Approximate values from a learned model (not simulated directly):

With ML-DFT (r2SCAN), we obtain for ScAs on AlGaAs2(110) an interfacial energy per unit area (γ_int) of 0.9 J/m2.